Approximate values from a learned model for materials that may not exist (not first-principles results)

Crystal	Space group	System	Method	Result
Ba2Ag2TeSeF2	P4mm	-	ML-r²SCAN	single-crystal elastic constant C44 26 GPa
Bi2CaS4	C2/m	-	ML-r2SCAN with spin–orbit coupling	coefficient α of the SOC-induced valence-band spin splitting 0.000 eV Å
triclinic Nb₅In₂CoSnTe₅Pb₂	P1, #1	-	ML-GGA-PBEsol	Young's modulus E 80 GPa
P2₁/m TaSe₃ (001) on Fm3̄m HfO₂ (110), lattice match 2	-	-	ML-r2SCAN+rVV10	interfacial dipole energy 0.2 eV
orthorhombic Ir₃WTi₂	Pmma, #51	-	ML-r²SCAN	αs (opaque sample) 40 %
orthorhombic NiNb₃Si₂	Pmc2₁, #26	-	ML-r²SCAN	Young's modulus E 269 GPa
Sr2Pd3Si	R-3m	-	ML-r²SCAN	absorptive part of the interband relative permittivity at 0.5 eV 58
monoclinic MoRa₃O₆	C2, #5	-	ML-r2SCAN shifted to the HSE06 gap	ideal solar conversion efficiency of a 0.5 micron thick PV cell without phonon-assisted absorption 0 %
Y8Al2Ni7Pd37	I-42d	-	ML-r²SCAN	Poisson's ratio 0.35
monoclinic CuNi₂As₂O₈	P2₁/c, #14	(010) facet, from the bulk band edges	ML-HSE	CBM depth below vacuum 5.2 eV
GaGeIrS2	Cm	-	ML-r²SCAN	predicted bandgap volume deformation potential αV -2.8 eV
Mg3Tl2ZnAg2Se8	Imm2	at 300 K	ML-r2SCAN+rVV10	lattice heat diffusivity 0.7 mm²/s